Estimates for ideal, clean interfaces

{"compound": "K₃OI(100) with a Ta(110) overlayer", "method": "surrogate r²SCAN+rVV10", "remark": "this method failed a lab check: work of separation", "W_sep [J/m2]": 1.85}